Neural-network predictions for real and hypothetical materials.

Na<sub>6</sub>Po<sub>2</sub>O in P-3m1, trigonal by ML-DFT-r2SCAN → r2SCAN gap without the coupling 1.51 eV
RuS<sub>2</sub> (ruthenium(IV) sulfide) in Pnnm, orthorhombic by ML-DFT-r2SCAN → r2SCAN gap without the coupling 0.93 eV
Bi<sub>4</sub>Cu<sub>4</sub>K<sub>2</sub>S<sub>9</sub> in Cmcm, orthorhombic by ML-DFT-r2SCAN → r2SCAN gap without the coupling 0.79 eV
Ruddlesden–Popper Ti<sub>3</sub>La<sub>2</sub>K<sub>2</sub>O<sub>10</sub> by ML-DFT-r2SCAN → r2SCAN gap without the coupling 2.40 eV
C<sub>9</sub>H<sub>10</sub>BF<sub>3</sub>N<sub>3</sub>P in P2<sub>1</sub>, monoclinic by ML-DFT-r2SCAN → r2SCAN gap without the coupling 3.51 eV
GaTlAl<sub>2</sub>O<sub>6</sub> in P-1, triclinic by ML-DFT-r2SCAN → r2SCAN gap without the coupling 2.10 eV
MgPdTeO<sub>6</sub> in P-31c, trigonal by ML-DFT-r2SCAN → r2SCAN gap without the coupling 2.05 eV
LiZnAs (lithium zinc arsenide) in F-43m, cubic by ML-DFT-r2SCAN → r2SCAN gap without the coupling 1.20 eV
KCsCl<sub>2</sub> in P4/nmm, tetragonal by ML-DFT-r2SCAN → r2SCAN gap without the coupling 5.52 eV
SiBO<sub>3</sub>H in P2<sub>1</sub>/c, monoclinic by ML-DFT-r2SCAN → r2SCAN gap without the coupling 6.50 eV
Hf3GeO8 in I-42m by ML-DFT-r2SCAN → r2SCAN gap without the coupling 5.29 eV
SnSrLi<sub>2</sub>S<sub>4</sub> in I-42m, tetragonal by ML-DFT-r2SCAN → r2SCAN gap without the coupling 2.92 eV
SiPO3F in P21/c by ML-DFT-r2SCAN → r2SCAN gap without the coupling 5.91 eV
PtBiO<sub>3</sub> in P2<sub>1</sub>/m, monoclinic by ML-DFT-r2SCAN → r2SCAN gap without the coupling 0.92 eV
GeBi<sub>2</sub>Nb<sub>2</sub>O<sub>9</sub> in I4/mmm, tetragonal by ML-DFT-r2SCAN → r2SCAN gap without the coupling 0.97 eV
CuFeBaSbO<sub>6</sub> in Pn-3, cubic by ML-DFT-r2SCAN → r2SCAN gap without the coupling 1.31 eV
Ga<sub>4</sub>ZnSb<sub>4</sub>S in R3m, rhombohedral by ML-DFT-r2SCAN → r2SCAN gap without the coupling 0.41 eV
ThCuCsTe<sub>3</sub> in P-1, triclinic by ML-DFT-r2SCAN → r2SCAN gap without the coupling 1.22 eV
Mo<sub>15</sub>Zr<sub>8</sub>TeO<sub>64</sub> in Cm, monoclinic by ML-DFT-r2SCAN → r2SCAN gap without the coupling 3.28 eV
ZrHgTeO<sub>6</sub> in P-31c, trigonal by ML-DFT-r2SCAN → r2SCAN gap without the coupling 1.83 eV
Ga<sub>4</sub>CaBaAt<sub>4</sub>Cl<sub>8</sub> in C2/m, monoclinic by ML-DFT-r2SCAN → r2SCAN gap without the coupling 2.92 eV
Tl32H30O8Ni2 in P-1 by ML-DFT-r2SCAN → r2SCAN gap without the coupling 0.76 eV
TlK<sub>2</sub>CsCl<sub>4</sub> in P2/m, monoclinic by ML-DFT-r2SCAN → r2SCAN gap without the coupling 4.45 eV
YVNi2Sn2 in Pmn21 by ML-DFT-r2SCAN → r2SCAN gap without the coupling 0.38 eV